Estimates from a network trained on simulations for possibly hypothetical materials (not calculations).

With ML-PBEsol, we obtain for MgVN$_2$ in Pna2$_1$ a phonon-limited resistivity at 300 K of 89 μΩ cm.
Calculations on the (5 1 $\bar{1}$) Ca$_3$Pd$_3$Al$_8$ surface in C2/m with ML-RPBE yield an adsorption energy of Cl by RPBE of -1.94 eV.